Rough figures, taken from calculations and perturbed at random.

The value we adopt for the approximate hybrid DFT (HSE06) charge-state transition level (0/−1) referenced to the VBM of Y replacing Al neighboring Si replacing Al in aluminum nitride (AlN) is 5.5 eV.
For the charge-state transition level (0/−1) referenced to the VBM of Li on Mg's site next to Na on Mg's site in MgO (Fm-3m), approximate hybrid DFT (HSE06) yields 0.9 eV.
Result for Cd replacing Ga in gallium nitride (GaN), approximate DFT (r2SCAN) level, charge-state transition level (0/−1) referenced to the VBM: about 0.47 eV.
Turning to F replacing O neighboring C replacing O in polar orthorhombic hafnia (Pca21) (remark: the host may rearrange around C_O–F_O(+7); C_O–F_O(+7) may not be converged; the host may rearrange around C_O–F_O(+5); C_O–F_O(+5) may not be converged), the approximate PBE0 charge-state transition level (+7/+5) referenced to the VBM amounts to 2.10 eV.
Approximate hybrid DFT (HSE06) predicts the charge-state transition level (+1/0) referenced to the VBM for a Ge vacancy neighboring F replacing O in rutile germania (remark: F_O–v_Ge(+1) can rearrange into a lower defect; the host may rearrange around F_O–v_Ge(+1); the host may rearrange around F_O–v_Ge(0); F_O–v_Ge can rearrange into a lower defect) to be 1.19 eV.
Within the approximate DFT (r2SCAN) approximation, the charge-state transition level (+4/+2) referenced to the VBM for H in an interstitial position neighboring a N vacancy in disilicon dinitride oxide (Si2N2O) (Cmc21) (remark: v_N–H_i(+4) may not be converged; v_N–H_i can rearrange into a lower defect; at or just beyond a band edge in HSE06) takes the value -1.7 eV.
Estimated charge-state transition level (−3/−4) referenced to the VBM for a Si vacancy neighboring C replacing Si in quartz (silica) (P3221) (remark: C_Si–v_Si(-3) may not be converged; C_Si–v_Si(-4) may not be converged; C_Si–v_Si can rearrange into a lower defect) (approximate hybrid DFT (HSE06)): about 6.27 eV.
